Estimated by a model fitted to DFT

Formula & Method & Remark & Result \\
\hline
thallium (0001) on zinc aluminate (001) & ML-estimated r²SCAN+rVV10 & this method failed a lab check: a work of adhesion's change between two substrates & ideal work of separation (W$_{sep}$) 0.47 J/m² \\
Fm-3m Ag(110) on Pm-3m TbMg(100) & ML-estimated r²SCAN+rVV10 & - & separation work 2.38 J/m² \\
cubic niobium-tin (110)/orthorhombic MgTe$_{2}$O$_{5}$ (001) interface & ML-estimated r²SCAN+rVV10 & this method failed a lab check: work of separation & separation work 4.78 J/m² \\
rhombohedral thallium(I) oxide (0001)/monoclinic titanium trisulfide (10-1) interface & ML-estimated r²SCAN+rVV10 & - & separation work 0.37 J/m² \\
orthorhombic Ru$_{2}$Si (001)/cubic Co$_{2}$FeAl (111) interface & ML-estimated r²SCAN+rVV10 & - & separation work 4.19 J/m² \\
hexagonal chromium antimonide (0001)/monoclinic molybdenum ditelluride (001) interface & ML-estimated r²SCAN+rVV10 & - & separation work 1.02 J/m² \\
tetragonal iron palladium (001)/orthorhombic PtGeSe (100) interface & ML-estimated r²SCAN+rVV10 & this method failed a lab check: work of separation & separation work 2.99 J/m² \\
cubic barium stannate (100)/cubic copper tantalum telluride (100) interface & ML-estimated r²SCAN+rVV10 & - & separation work 0.87 J/m² \\
titanium nitride (001) on nickel germanide (011) & ML-estimated r²SCAN+rVV10 & this method has passed no lab check, and failed one on pairs that react & ideal work of separation (W$_{sep}$) 1.47 J/m² \\
rhombohedral SnSb$_{2}$Te$_{4}$ (0001)/hexagonal lithium peroxide (10-10) interface & ML-estimated r²SCAN+rVV10 & - & separation work 0.26 J/m² \\
hexagonal magnesium diboride (0001)/trigonal ThCu$_{2}$P$_{2}$ (0001) interface & ML-estimated r²SCAN+rVV10 & this method failed a lab check: work of separation & separation work 2.07 J/m² \\
Fm-3m CaSe(100) on P63/mmc YCuO2(11-22) & ML-estimated r²SCAN+rVV10 & - & separation work 0.88 J/m² \\
I4/mmm Ba2SnO4(001) on R-3m KTbS2(10-14) & ML-estimated r²SCAN+rVV10 & - & separation work 0.97 J/m² \\
cubic palladium (110)/orthorhombic barium hydride (001) interface & ML-estimated r²SCAN+rVV10 & this method failed a lab check: work of separation & separation work 2.41 J/m² \\
hexagonal molybdenum phosphide (10-11)/silica (101) [P4$_{1}$2$_{1}$2] interface & ML-estimated r²SCAN+rVV10 & this method failed a lab check: work of separation & separation work 2.39 J/m² \\
cubic copper (110)/cubic niobium-tin (100) interface & ML-estimated r²SCAN+rVV10 & - & separation work 3.54 J/m² \\
Pmmn Ag3Sn(100) on I4/mmm TaNi2(001) & ML-estimated r²SCAN+rVV10 & - & separation work 3.17 J/m² \\
orthorhombic dicobalt silicide (100)/cubic SrTl (100) interface & ML-estimated r²SCAN+rVV10 & - & separation work 2.49 J/m² \\
cubic LaRu$_{2}$ (110)/orthorhombic Cu$_{2}$SnTe$_{3}$ (010) interface & ML-estimated r²SCAN+rVV10 & - & separation work 1.84 J/m² \\
rhombohedral cadmium cyanamide (01-12)/tetragonal Sr$_{2}$ZnN$_{2}$ (001) interface & ML-estimated r²SCAN+rVV10 & - & separation work 0.67 J/m² \\
orthorhombic titanium monoboride (210)/cubic cesium (100) interface & ML-estimated r²SCAN+rVV10 & - & separation work 0.85 J/m² \\
cubic ruthenium aluminide (110)/cubic Ti$_{3}$AlC (100) interface & ML-estimated r²SCAN+rVV10 & - & separation work 4.23 J/m² \\
rhombohedral Zr$_{3}$O (0001)/hexagonal rhenium (0001) interface & ML-estimated r²SCAN+rVV10 & - & separation work 5.02 J/m² \\
tetragonal Mo$_{3}$B$_{2}$ (100)/hexagonal palladium monotelluride (10-11) interface & ML-estimated r²SCAN+rVV10 & - & separation work 2.9 J/m² \\
Ccce AuSn4(110) on I41/amd ScPO4(110) & ML-estimated r²SCAN+rVV10 & this method failed a lab check: work of separation & separation work 0.33 J/m² \\
Pnma NiGe(001) on P42/mnm ZnF2(100) & ML-estimated r²SCAN+rVV10 & this method failed a lab check: work of separation & separation work 0.68 J/m² \\
Im-3m Mo(110) on I4/mcm W2B(211) & ML-estimated r²SCAN+rVV10 & - & separation work 5.93 J/m² \\
Fm-3m YSb(100) on Imma BaAg2(011) & ML-estimated r²SCAN+rVV10 & - & separation work 0.88 J/m² \\
rhodium (001) on Zr-terminated zirconium diboride (0001) & ML-estimated r²SCAN+rVV10 & this method has passed no lab check, and failed one on pairs that react & ideal work of separation (W$_{sep}$) 6.3 J/m² \\
Pnma TiSi(110) on Pnma Ni3B(010) & ML-estimated r²SCAN+rVV10 & - & separation work 4.74 J/m² \\
hexagonal carbon (0001)/monoclinic zirconia (110) interface & ML-estimated r²SCAN+rVV10 & this method failed a lab check: work of separation & separation work 0.41 J/m² \\
hexagonal NbAu$_{2}$ (10-10)/cubic SrPd$_{2}$ (100) interface & ML-estimated r²SCAN+rVV10 & - & separation work 3.36 J/m² \\